Rough figures, taken from calculations and perturbed at random.

Approximate HSE06 (VASP, unrelaxed, k points: 2) | substitutional P on Si site 3 (6 Ti and 2 Si neighbors) in layer 1 of the a-Ti₀.₅₀Si₀.₅₀/Si interface (sample 11) | E_seg relative to the bulk | -1.0 eV
We consider Br as an interstitial at the interface of Si0.75Ge0.25 on Si(110) (1.19×10¹⁴ per cm²) (remark: another sort of site lies lower; the alloy is an ordered stand-in), for which the approximate DFT (r2SCAN) interstitial energy in the Si₀.₇₅Ge₀.₂₅ interior with respect to the main interface site is -0.07 eV.
With approximate PBE0, the binding energy (Cl(O)⁺¹ + Hᵢ⁺¹ ⇌ (Cl(O)-Hᵢ)⁺², > 0 is attractive) for Cl on O's site next to interstitial H in monoclinic ZrO2 (P21/c) is about -0.06 eV.
[approximate hybrid DFT (HSE06)] The E_seg (relative to bulk Si₀.₇₅Ge₀.₂₅) for Li as an interstitial at the interface of Si0.75Ge0.25 on Si(110) (1.19×10¹⁴ per cm²) (remark: the alloy is an ordered stand-in) is about 0.01 eV.
According to approximate hybrid DFT (HSE06), the E_seg (relative to bulk In₀.₅Ga₀.₅P) for a substitutional O impurity (As or P site) at the In₀.₅Ga₀.₅P/GaAs(001) interface (1.56 × 10¹⁴ atoms per square centimeter) equals -0.05 eV.
The conduction band step from the bottom layer to the top layer obtained with approximate r2SCAN+rVV10 with HSE06 band edges for a MoₓW₁₋ₓS₂ (x = 0.5)/ZrS₂ van der Waals heterostructure is about 0.67 eV.
In this work, the charge-state transition level (+1/0) referenced to the VBM for a nearest-neighbor W(Hf)–Hᵢ pair in HZO (HfZrO₄) (Pc, #7, alloy in an ordered configuration) at the approximate hybrid DFT (HSE06) level is about 4.0 eV.
Result for Mo0.5W0.5S2 on ZrS2 (remark: this method failed a lab check: barrier for holes), approximate r2SCAN+rVV10 with HSE06 band edges level, valence band step from the top layer to the bottom layer: -1.44 eV.
Applied to an interstitial chlorine impurity at the film-substrate interface of Si₀.₅Ge₀.₅ on Si(110) (1.19 × 10¹⁴ atoms per square centimeter) (remark: the alloy is an ordered stand-in), approximate DFT (r2SCAN) gives the interfacial segregation energy (Si bulk reference) as -0.20 eV.
